Estimates for ideal, clean interfaces

According to ML-r2SCAN+rVV10, Cd(0001) on ZrSi(210) (FeB structure) (remark: this method has passed no lab check, and failed one on pairs that react) has a work of separation (WoS) of 1.5 J m-2.
At the ML-r2SCAN+rVV10 level, orthorhombic AlTaO4(010) on orthorhombic CsCuO(110) shows a work of interfacial separation of 0.5 J m-2.
According to ML-r2SCAN+rVV10, bcc Nb(111) on cubic TiIr3(111) has a work of interfacial separation of 4.6 J m-2.
According to ML-r2SCAN+rVV10, orthorhombic OsP2(101) on tetragonal SrS2(001) has a work of interfacial separation of 2.1 J m-2.
At the ML-r2SCAN+rVV10 level, Mo(110) on top of WO3(010) (remark: this method failed a lab check: a work of adhesion's change between two substrates) shows a work of separation (WoS) of 1.9 J m-2.
According to ML-r2SCAN+rVV10, tetragonal Hf5Te4(100) on cubic TiPtSn(110) (remark: this method failed a lab check: work of separation) has a work of interfacial separation of 1.2 J m-2.
According to ML-r2SCAN+rVV10, Fm-3m CaO(100) on Pnma LaYO3(100) has a work of interfacial separation of 1.2 J m-2.
According to ML-r2SCAN+rVV10, W(110) on top of C54-type TiSi2(111) (remark: this method has passed no lab check, and failed one on pairs that react) has a work of separation (WoS) of 4.1 J m-2.
At the ML-r2SCAN+rVV10 level, fcc Th(110) on orthorhombic KAuO2(001) (remark: this method failed a lab check: work of separation) shows a work of interfacial separation of 0.2 J m-2.
According to ML-r2SCAN+rVV10, Pnnm CuSe2(101) on P4/nmm SnO(001) (remark: this method failed a lab check: work of separation) has a work of interfacial separation of 0.3 J m-2.
At the ML-r2SCAN+rVV10 level, Pa-3 PdSb2(110) on F-43m YNiSb(110) (remark: this method failed a lab check: work of separation) shows a work of interfacial separation of 2 J m-2.
At the ML-r2SCAN+rVV10 level, hexagonal YB2(11-20) on tetragonal TaO2(100) shows a work of interfacial separation of 1.7 J m-2.